Estimated by a model fitted to DFT

4H-silicon carbide, Cr-Pd pair (Cr_i–Pd_Si) by ML-HSE06 -> binding energy E_b (positive if bound) for (Pd_Si-Cr_i)^{0} formed from Pd_Si^{-} + Cr_i^{+} 1.95 eV
monoclinic zirconia [P2_1/c], Cr-Hf pair (Cr_i–Hf_Zr) by estimated HSE06 -> binding energy E_b (positive if bound) for (Hf_Zr-Cr_i)^{-} formed from Hf_Zr^{0} + Cr_i^{-} 0.07 eV
zinc-blende indium phosphide, Ti-P pair (Ti_In–P_In) by ML-estimated HSE06 -> binding energy E_b (positive if bound) for Fermi level at the conduction band minimum 0.31 eV
monoclinic hafnium oxide [P2_1/c], N-Be pair (N_O–Be_Hf) by ML-estimated HSE06 -> binding energy E_b (positive if bound) for (Be_Hf-N_O)^{2+} formed from Be_Hf^{0} + N_O^{2+} 4.38 eV